Machine-learning estimates, not calculations

Formula	Method	Remark	Work of separation [J/m²]
SrPd₅ (112̄1) [P6/mmm]/titanium aluminum carbide 312 (0001) [P6₃/mmc] stack	ML-estimated r²SCAN+rVV10	-	4.34
YbPd (111) [Pm3̄m]/magnesium metavanadate (001) [C2/m] stack	ML-estimated r²SCAN+rVV10	this method failed a lab check: work of separation	1.76
AlGaN₂ (010) [Pmc2₁] [wurtzite (10-10)]/BaAu₂O₄ (100) [I4₁/a] stack	ML-estimated r²SCAN+rVV10	-	2.09
Nb₃Te (111) [Pm3̄n]/TmIn₃ (111) [Pm3̄m] stack	ML-estimated r²SCAN+rVV10	-	2.56
barium sulfide (100) [Fm3̄m]/rubidium calcium fluoride (100) [Pm3̄m] stack	ML-estimated r²SCAN+rVV10	-	0.98
P6/mmm BaAg5(10-10) on Fm-3m VN(100)	ML-estimated r²SCAN+rVV10	-	1.2
ZrRh₃ (100) [Pm3̄m]/Ba₃SnO (111) [Pm3̄m] stack	ML-estimated r²SCAN+rVV10	-	2.68
Nb₅N₆ (101̄0) [P6₃/mcm]/Ca₄Sb₂O (001) [I4/mmm] stack	ML-estimated r²SCAN+rVV10	this method failed a lab check: work of separation	1.85
P63/mmc CrSb(0001) on P6/mmm YCu5(10-10)	ML-estimated r²SCAN+rVV10	-	2.32
platinum (110) [Fm3̄m]/lanthanum tantalate (001) [P2₁/c] stack	ML-estimated r²SCAN+rVV10	this method failed a lab check: work of separation	1.4
sodium (110) [Im3̄m]/aluminum arsenide (110) [F4̄3m] stack	ML-estimated r²SCAN+rVV10	this method failed a lab check: work of separation	0.89
antimony (0001)–platinum silicide (210) interface	ML-estimated r²SCAN+rVV10	this method has passed no lab check, and failed one on pairs that react	0.84